None of the values below was calculated or measured; each is a machine-learned estimate of what the named method would yield. Some random noise has been added.

The incremental binding energy (separate cluster and interstitial minus the combined complex, all neutral) for the Ta_i defect attached to a dopant-vacancy complex of composition In4V in germanium, according to surrogate HSE06, is about 1.71 eV.
The surrogate HSE06 prediction for the incremental binding energy (separate cluster and interstitial minus the combined complex, all neutral) of Cr at an interstitial site attached to the vacancy-dopant cluster BV in silicon is about 3.6 eV.
Note that the surrogate HSE06 overall cluster binding energy (all species neutral, positive when more stable than the fully separated parts) for a vacancy decorated with two In and two As on adjacent substitutional sites in Si is 6.4 eV.
Estimated neutral binding energy (referenced to the two isolated neutral defects, positive if pairing is favoured) for Ni at a site normally held by Ge immediately neighbouring a single F atom replacing Si in SiGe, ordered as zinc blende (the real alloy is random) (surrogate HSE06): 1.48 eV.
The surrogate HSE06 pair stabilization energy (energy saved by combining two neutral defects into a neutral complex) for the 1NN complex of one Fe atom in an interstitial position with the Zn_i defect in Ge (Fd-3m) is 1.3 eV.
Method: surrogate HSE06; property: binding energy (cost of moving the two defects far apart, all species neutral); structure: the nearest-neighbour pair of interstitial Cl and substitutional Cu in germanium; value: about 0.9 eV.
In the case of the Zn_i defect attached to a vacancy with one Te on neighbouring lattice sites in Si (Fd-3m), the neutral-interstitial binding energy from surrogate HSE06 is about 4.6 eV.
